These calculated values have been blurred a little, so none is exact

Hf0.5Zr0.5O2 in hafnia's polar orthorhombic form, with Hf and Zr in alternate (001) planes, Si on Hf's site next to W on Hf's site / approximate HSE06 / +3/+2 thermodynamic level below the CBM: 4.7 eV